Machine-learning estimates, not calculations

Task: estimate the estimated HSE06 result for the Cd_C-O_Si pair in 4H-SiC.
Answer: complex binding energy, Cd_C(+1) + O_Si(+1) → Cd_C–O_Si(+2) 3.01 eV

Task: estimate the estimated HSE result for a substitutional Ga impurity next to the vanadium interstitial in diamond cubic Si.
Answer: binding energy (positive if they attract) (Fermi level at mid-gap) 0.97 eV

Q: What does surrogate HSE06 give for a nearest-neighbor pair of an iron interstitial and a La_Al substitution in alpha-Al2O3 [R-3c]?
A: The stabilization energy of the pair in La_Al(0) + Fe_i(0) + 2 e⁻ → La_Al–Fe_i(-2) is 0.51 eV.

Task: estimate the ML-DFT-HSE06 result for a complex of hydrogen at an interstitial site and substitutional vanadium in cubic diamond (carbon).
Answer: binding energy (> 0 is attractive) for vanadium$_\text{C}$ (q = +1) + H$_\text{i}$ (q = 0) → (vanadium$_\text{C}$–H$_\text{i}$) (q = +1) 0.93 eV

Q: What does ML-estimated HSE06 give for an Y_Mg substitution beside arsenic at a magnesium site in rock-salt MgO?
A: The binding energy (positive if they attract) (between neutral defects) is 2.47 eV.

Task: estimate the estimated HSE06 result for interstitial Li beside an Y atom occupying a Hf site in monoclinic HfO2 [P21/c].
Answer: binding energy in the neutral charge state 5.28 eV

Q: What does ML-predicted HSE06 give for a Be atom occupying a Ga site next to interstitial Ga in wurtzite GaN?
A: The binding energy (positive if they attract) (Fermi level at the conduction band's bottom) is 2.3 eV.

Q: What does surrogate HSE06 give for Mg on Si's site next to Ta on Si's site in orthorhombic Si2N2O?
A: The binding energy of the pair in charge state 0 is 1.3 eV.

Q: What does ML-HSE06 give for Ga on P's site next to Mg on In's site in zinc-blende InP?
A: The energy gain upon Ga_P(0) + Mg_In(-1) → Ga_P–Mg_In(-1) is 0.24 eV.

Task: estimate the ML-HSE06 result for the O monovacancy with one Ta atom in place of a host La atom as its nearest neighbour in hexagonal La2O3 [P-3m1].
Answer: pair binding energy at total charge -3 0.85 eV

Q: What does estimated HSE06 give for the Ag_Zr-Nb_Zr complex in monoclinic ZrO2?
A: The pair binding energy at total charge +2 is 0.03 eV.

Task: estimate the estimated HSE06 result for interstitial O as a nearest neighbour of the O interstitial in germanium.
Answer: pair binding energy for a Fermi level at the conduction band's bottom 0.6 eV

Task: estimate the ML-predicted HSE06 result for K on the Ga site beside Hf on the Ga site in zinc-blende GaSb.
Answer: binding energy (positive if they attract) (Fermi level at the conduction band's bottom) 0.43 eV

Q: What does ML-predicted HSE06 give for a nearest-neighbor pair of a manganese interstitial and phosphorus replacing a germanium atom in zinc-blende SiGe [F-43m] (an ordered alloy)?
A: The binding energy (positive if they attract) (P_Ge(+1) + Mn_i(+1) → P_Ge–Mn_i(+2)) is -0.21 eV.

Q: What does ML-predicted HSE06 give for In on the W sublattice as a nearest neighbour of N substituting for Se in 2H-WSe2 [P63/mmc]?
A: The fixed-charge binding energy (q = 0) is 0.41 eV.

Q: What does ML-predicted HSE06 give for a single Cr interstitial and Ag at a site normally held by B side by side in cubic BAs?
A: The binding energy with the Fermi level at the valence band's top is 0.54 eV.